Surrogate-model predictions

| Compound | Method | Remark | Ideal work of separation [J/m²] |
|---|---|---|---|
| MoO3 (100) [Pnma]/CuAlSe2 (110) [I-42d] | ML-r2SCAN+rVV10 | - | 0.66 |
| Pb (111) [Fm-3m]/SnF3 (111) [Fm-3m] | ML-r2SCAN+rVV10 | this method failed a lab check: work of separation | 0.34 |
| 4H SiC(10-10) on I41/a SrAu2O4(100) | ML-r2SCAN+rVV10 | - | 4.21 |
| P63/mcm Hf5Ge3(10-10) on P-4m2 InGaP2(112) [zincblende (110)] | ML-r2SCAN+rVV10 | this method failed a lab check: work of separation | 2.66 |